A fitted model's guesses for real and hypothetical materials:

Compound & Functional & Remark & Energy of formation ΔE_f [eV atom⁻¹] \\
\hline
amorphous B69Si31 at 2.350 g/cm³ & ML-r²SCAN+rVV10 & a learned potential made the glass & 0.29 \\
a-Si28.9Al11.2O30.6N29.4 & ML-r²SCAN+rVV10 & a learned potential made the glass & -2.01 \\
a-Sb-Se-Te (18 at.% Se and 8 at.% Te, balance Sb) & ML-r²SCAN+rVV10 & a learned potential made the glass & 0.04 \\
a-Zr-Zn-Ga-In-O (cation ratio Zr:Zn:Ga:In = 41:33:19:7) & ML-r²SCAN+rVV10 & a learned potential made the glass & -2.66 \\
amorphous Co75Ga25 oxide & ML-r²SCAN+rVV10 & a learned potential made the glass & -1.74 \\
a-Ta-Hf-Zr-Si-O (cation ratio Ta:Hf:Zr:Si = 43:30:20:7) & ML-r²SCAN+rVV10 & a learned potential made the glass & -3.33 \\
a-Al32.8Si5.6Zr4.7O30.7N26.1 & ML-r²SCAN+rVV10 & a learned potential made the glass & -2.31 \\
amorphous Hf80P20 oxide & ML-r²SCAN+rVV10 & a learned potential made the glass & -3.45 \\
a-Si-Te-Se (39 at.% Te and 19 at.% Se, balance Si) & ML-r²SCAN+rVV10 & a learned potential made the glass & -0.07 \\
Bi-W-Al-Ta metallic glass (20 at.% W, 18 at.% Al and 3 at.% Ta, balance Bi) & ML-r2SCAN & a learned potential made the glass & 0.24 \\
a-Si25.8La16.5O20.8N37 & ML-r²SCAN+rVV10 & a learned potential made the glass & -2.07 \\
a-Te-Ga-Bi (27 at.% Ga and 11 at.% Bi, balance Te) & ML-r²SCAN+rVV10 & a learned potential made the glass & -0.20 \\
a-Si-In-O (cation ratio Si:In = 63:37) & ML-r²SCAN+rVV10 & a learned potential made the glass & -2.53 \\
a-Si0.536C0.131N0.333:H (16 at.% H, 2.658 g/cm3) & ML-r²SCAN+rVV10 & a learned potential made the glass & -0.43 \\
a-Hf-Ti-Si-Al-O (cation ratio Hf:Ti:Si:Al = 37:33:26:4) & ML-r²SCAN+rVV10 & a learned potential made the glass & -3.35 \\
amorphous Co58B31C11 & ML-r2SCAN & a learned potential made the glass & 0.08 \\
Co-P-B metallic glass (10 at.% P and 3 at.% B, balance Co) & ML-r2SCAN & a learned potential made the glass & 0.01 \\
amorphous Al58Ti25Nb17 oxide & ML-r²SCAN+rVV10 & a learned potential made the glass & -3.16 \\
amorphous Hf53Si47 oxynitride with 7% N & ML-r²SCAN+rVV10 & a learned potential made the glass & -3.18 \\
amorphous Ga74Ag26 oxide & ML-r²SCAN+rVV10 & a learned potential made the glass & -1.74 \\
Mo-Ni-Nb metallic glass (8 at.% Ni and 6 at.% Nb, balance Mo) & ML-r2SCAN & a learned potential made the glass & 0.29 \\
a-Te-Si-As (33 at.% Si and 8 at.% As, balance Te) & ML-r²SCAN+rVV10 & a learned potential made the glass & 0.04 \\
amorphous Nb96Al4 oxide & ML-r²SCAN+rVV10 & a learned potential made the glass & -2.85 \\
a-Ge-Zn-W-O (cation ratio Ge:Zn:W = 38:34:28) & ML-r²SCAN+rVV10 & a learned potential made the glass & -1.89 \\
amorphous N60La40 oxide & ML-r²SCAN+rVV10 & a learned potential made the glass & -2.27 \\
a-Ge-Se-W-Te (35 at.% Se, 16 at.% W and 4 at.% Te, balance Ge) & ML-r²SCAN+rVV10 & a learned potential made the glass & -0.10 \\
a-Hf-Al-Y-O (cation ratio Hf:Al:Y = 55:40:5) & ML-r²SCAN+rVV10 & a learned potential made the glass & -3.56 \\
Cr-P-In metallic glass (9 at.% P and 6 at.% In, balance Cr) & ML-r2SCAN & a learned potential made the glass & 0.31 \\
amorphous Sn39Sb35In14Ti12 oxide & ML-r²SCAN+rVV10 & a learned potential made the glass & -1.86 \\
a-Nb-H-P-Co (12 at.% H, 6 at.% P and 6 at.% Co, balance Nb, 2.025 g/cm3) & ML-r²SCAN+rVV10 & a learned potential made the glass & 0.00 \\
amorphous Fe95Al5 oxynitride with 50% N & ML-r²SCAN+rVV10 & a learned potential made the glass & -0.90 \\
amorphous Al78Ga22 oxide & ML-r²SCAN+rVV10 & a learned potential made the glass & -2.94 \\